Properties predicted by machine learning for real and hypothetical materials.

formula  functional  remark  predicted Tauc gap [eV]
amorphous Hf67Na33 oxide  ML-r2SCAN with HSE06's shift  a learned potential made the glass; this method failed a lab check  5.49
amorphous Zr-Pb-Al-O (cation ratio Zr:Pb:Al = 54:32:14)  ML-r2SCAN with HSE06's shift  a learned potential made the glass; this method failed a lab check  3.63
amorphous Nb39Si38Ta16La7 oxide  ML-r2SCAN with HSE06's shift  a learned potential made the glass; this method failed a lab check  4.53
amorphous Hf36Ti34Al30 oxide  ML-r2SCAN with HSE06's shift  a learned potential made the glass; this method failed a lab check  4.28
amorphous Fe89Zr11 oxide  ML-r2SCAN with HSE06's shift  a learned potential made the glass; this method failed a lab check  3.89
amorphous Ta-Al-Hf-O (cation ratio Ta:Al:Hf = 52:38:10)  ML-r2SCAN with HSE06's shift  a learned potential made the glass; this method failed a lab check  4.87
amorphous Hf-Ge-La-Al-O (cation ratio Hf:Ge:La:Al = 60:21:11:8)  ML-r2SCAN with HSE06's shift  a learned potential made the glass; this method failed a lab check  5.43
amorphous barium-arsenic-selenium (26 at.% Ba, 3 at.% As and 71 at.% Se)  ML-r2SCAN with HSE06's shift  a learned potential made the glass; this method failed a lab check  1.88